Values estimated by a neural network for real and hypothetical materials (not first-principles results):

With ML-HSE06 + spin-orbit coupling, we obtain for In0.4375Ga0.5625As/In0.0625Al0.9375P grown on AlP(110) (remark: this method failed a lab check) a hole barrier from the first layer into the second of 1.45 eV.
With ML-DFT (r2SCAN), we obtain for amorphous SiO2/HfO2 with an oxide layer of 75% Be and 25% Ta (remark: a learned potential made the glass; this method failed a lab check; the HfO2 is largely crystalline) a threshold shift of 0.103 V.
With ML-DFT (r2SCAN), we obtain for the (110) Cu2Co16Ti surface (space group Pmmm) a work function of 4.58 eV.
With ML-r2SCAN+rVV10, we obtain for Nb2SeS2 (space group P6322) a bulk modulus of 103 GPa.